Machine-learning estimates, not calculations

According to ML-predicted HSE06 hybrid DFT, gallium-site beryllium complexed with zinc-site beryllium in InGaZnO₄ (space group P2/m) (ordered alloy) has a pairing energy ((Be(Ga)-Be(Zn))⁺¹ formed from Be(Ga)⁰ + Be(Zn)⁺¹, > 0 is attractive) of 0.24 eV.